Machine-learning estimates, not calculations

orthorhombic YSi(111) on an orthorhombic Ca3AsN(100) substrate by surrogate r²SCAN+rVV10 (remark: this method failed a lab check: work of separation) -> ideal work of separation (W_sep) 0.91 J/m^2
Fm-3m TiN(100) on P-4m2 InGaAs2(001) [zincblende (100)] by surrogate r²SCAN+rVV10 (remark: this method failed a lab check: work of separation) -> ideal work of separation (W_sep) 1.14 J/m^2
tetragonal ZrS(001) on an orthorhombic PtGe2(010) substrate by surrogate r²SCAN+rVV10 -> ideal work of separation (W_sep) 1.25 J/m^2
fcc Al(110) on a 413 MAX phase AlTi4N3(0001) substrate by surrogate r²SCAN+rVV10 -> ideal work of separation (W_sep) 3.86 J/m^2
fcc Ac(111) on a cubic ZrO2(110) substrate by surrogate r²SCAN+rVV10 (remark: this method failed a lab check: work of separation) -> ideal work of separation (W_sep) 1.63 J/m^2
cubic HfC(100) on a monoclinic CoGe(001) substrate by surrogate r²SCAN+rVV10 -> ideal work of separation (W_sep) 2.74 J/m^2
rhombohedral Ni3S2(21-31) on a tetragonal BaTe3(101) substrate by surrogate r²SCAN+rVV10 (remark: this method failed a lab check: work of separation) -> ideal work of separation (W_sep) 0.66 J/m^2
orthorhombic Sr2Si(001) on a trigonal La2O2Se(01-11) substrate by surrogate r²SCAN+rVV10 -> ideal work of separation (W_sep) 0.69 J/m^2
P63/mmc MoTe2(0001) on Pmmm KAuO2(001) by surrogate r²SCAN+rVV10 -> ideal work of separation (W_sep) 0.22 J/m^2
hexagonal NbSi2(0001) on an AlB2-type YSi2(11-20) substrate by surrogate r²SCAN+rVV10 -> ideal work of separation (W_sep) 2.35 J/m^2
rock-salt GdSb(100) on an orthorhombic ScGe2(010) substrate by surrogate r²SCAN+rVV10 -> ideal work of separation (W_sep) 1.45 J/m^2
cubic Nb3Ge(100) on a tetragonal Zr9S2(101) substrate by surrogate r²SCAN+rVV10 -> ideal work of separation (W_sep) 3.8 J/m^2
orthorhombic PtGe2(110) on a fcc Co(111) substrate by surrogate r²SCAN+rVV10 -> ideal work of separation (W_sep) 2.79 J/m^2
trigonal Ag2F(01-11) on a cubic MgPd(110) substrate by surrogate r²SCAN+rVV10 -> ideal work of separation (W_sep) 2.14 J/m^2
TiO2(100) (P4_2/mnm) on a trigonal SiO2(10-11) substrate by surrogate r²SCAN+rVV10 -> ideal work of separation (W_sep) 2.39 J/m^2
P-31c Ti3O(10-11) on Pnma NiSi(001) by surrogate r²SCAN+rVV10 -> ideal work of separation (W_sep) 4.27 J/m^2
cubic LaS(100) on an orthorhombic Nb2C(201) substrate by surrogate r²SCAN+rVV10 -> ideal work of separation (W_sep) 1.89 J/m^2
Fm-3m Pt(111) on I-42d CuGaSe2(101) by surrogate r²SCAN+rVV10 (remark: this method failed a lab check: work of separation) -> ideal work of separation (W_sep) 1.68 J/m^2
orthorhombic SiS2(010) on a cubic Mg3NF3(100) substrate by surrogate r²SCAN+rVV10 -> ideal work of separation (W_sep) 0.27 J/m^2
trigonal NiTe2(0001) on a fcc Al(111) substrate by surrogate r²SCAN+rVV10 -> ideal work of separation (W_sep) 0.93 J/m^2
Pb(001)/monazite-structured LaPO4(010) interface by surrogate r²SCAN+rVV10 (remark: this method failed a lab check: a work of adhesion's change between two substrates) -> separation work 0.33 J/m^2
cubic DyH2(111) on a 4H SiC(0001)A substrate by surrogate r²SCAN+rVV10 (remark: this method failed a lab check: work of separation) -> ideal work of separation (W_sep) 3.15 J/m^2
hexagonal Zr5Al3C(10-10) on a cubic KZnF3(110) substrate by surrogate r²SCAN+rVV10 (remark: this method failed a lab check: work of separation) -> ideal work of separation (W_sep) 1.66 J/m^2
hexagonal Co(0001) on a cubic SrS(100) substrate by surrogate r²SCAN+rVV10 (remark: this method failed a lab check: work of separation) -> ideal work of separation (W_sep) 0.93 J/m^2
P63/mmc TaS2(0001) on Pa-3 PdAs2(100) by surrogate r²SCAN+rVV10 -> ideal work of separation (W_sep) 0.67 J/m^2
P6322 Ni3N(0001) on Pm-3m VIr3(111) by surrogate r²SCAN+rVV10 -> ideal work of separation (W_sep) 5.46 J/m^2
cubic RhSi(110) on a trigonal HfS2(0001) substrate by surrogate r²SCAN+rVV10 (remark: this method failed a lab check: work of separation) -> ideal work of separation (W_sep) 0.45 J/m^2
hcp Lu(0001) on a trigonal BaZnO2(10-10) substrate by surrogate r²SCAN+rVV10 (remark: this method failed a lab check: work of separation) -> ideal work of separation (W_sep) 3.51 J/m^2
Cmcm YGe(001) on P4/nmm LaCuOSe(100) by surrogate r²SCAN+rVV10 (remark: this method failed a lab check: work of separation) -> ideal work of separation (W_sep) 1.32 J/m^2
cubic ZrC(100) on a cubic Na2S(110) substrate by surrogate r²SCAN+rVV10 (remark: this method failed a lab check: work of separation) -> ideal work of separation (W_sep) 0.68 J/m^2
Cd(0001)/Ti-terminated 211 MAX-structured Ti2GaC(0001) interface by surrogate r²SCAN+rVV10 (remark: this method has passed no lab check, and failed one on pairs that react) -> separation work 3.12 J/m^2
tetragonal Ta5Si3(110) on a cubic Cs2TeCl6(100) substrate by surrogate r²SCAN+rVV10 (remark: this method failed a lab check: work of separation) -> ideal work of separation (W_sep) 0.7 J/m^2